ML-HSE06 with spin–orbit coupling gives Al0.25Ga0.75As0.4375P0.5625/In0.4375Al0.5625As0.25P0.75 on GaP(110) (remark: this method failed a lab check) an electron barrier from the first layer into the second of -0.4 eV.